Predictions of a model fitted to DFT for materials that may not exist.

[ML-r²SCAN+U] Sr2TbMoO6 (strontium terbium molybdenum oxide) in C2/m, (40-1)-oriented surface: surface energy = 1.11 J/m²
[ML-HSE06 + spin-orbit coupling] Ge/Ga0.875In0.125As heterostructure (substrate: GaAs(001)) (remark: this method failed a lab check): electron barrier from the first layer into the second = -0.13 eV
[ML-PBE0] In2SiO5 in Pnnm: static dielectric constant = 7.4
[ML-r²SCAN+rVV10 with HSE06 band edges] Mg3Te2S in Cc, Te-on-Mg antisite defect (remark: further charges may be stable): transition level above valence band (+1/0) = 1.04 eV
[ML-r²SCAN] Bi2WO7 (bismuth tungsten oxide) in I4mm: predicted band gap = 0.00 eV
[ML-HSE] FrAsS3 in Immm: predicted band gap = 2.46 eV
[ML-r²SCAN+U] CsK2CeF6 in R3: hole mass = 48 m_e
[ML-r²SCAN+rVV10] CuAu(101) on Nb2O5(100) (B-type pentoxide structure) (remark: this method failed a lab check): work of separation = 0.75 J/m²
[ML-r²SCAN] WKSr2O3F3 in P21212: hole mass = 6.1 m_e
[ML-r²SCAN] I in Au at 400 K: free energy of segregation to grain boundaries = -0.77 eV
[ML-r²SCAN] Ta-Ir compound TaIr2 in Cmcm, Ir–Ta antisite pair, charge: 0: energy to exchange two nearby atoms = 2.24 eV
[ML-r²SCAN] ThHf2InN5 in Cmcm, (130) surface: ionization energy = 3.78 eV
[ML-r²SCAN] SiGe2H4 in R-3: predicted band gap = 2.18 eV
[ML-r²SCAN] K2AgP in Cmcm, (001) surface: surface energy = 0.39 J/m²
[an ML model of a dielectric-dependent hybrid + spin-orbit coupling] β-In0.5Al1.5O3/β-AlGa0.75In0.25O3 heterostructure (substrate: β-Ga2O3(001)) (remark: this method failed a lab check): hole barrier from the first layer into the second = -0.13 eV
[ML-r²SCAN] V2B3/AlP(110): interface energy = 1.90 J/m²
[ML-r²SCAN+rVV10 with HSE06 band edges] I4/mmm TiAl3(112) on I-43d Sc4C3(100) (remark: this method failed a lab check): electron barrier = 0.62 eV
[ML-r²SCAN+rVV10] ScGePt3Se6 in C2/m: bulk modulus = 76 GPa
[ML-HSE06 + spin-orbit coupling] Si/AlP0.75As0.25 heterostructure (substrate: Ge(110)) (remark: this method failed a lab check): hole barrier from the first layer into the second = 0.70 eV
[an ML model of the study of adsorption in HSE06+D4 (starting from r²SCAN's structures)] Mn-Pt-Al compound Mn2Pt5Al in P4/mmm, (001)-oriented surface: adsorption energy of O by HSE06+D4 = 0.41 eV
[ML-r²SCAN] CaZnSi in P-31m: phonon-limited resistivity at 300 K = 64 μΩ cm
[ML-r²SCAN+rVV10] film of orthorhombic Sr3GeO(100) on hexagonal MoS2(0001) (remark: this method failed a lab check): work of separation = 0.78 J/m²
[ML-r²SCAN] CdBeSn2As4 (cadmium beryllium tin arsenide) in I-4: electronic permittivity by r2SCAN = 13.2
[ML-HSE] Na3LiCr4S8 (sodium lithium chromium sulfide) in P312: predicted band gap = 2.41 eV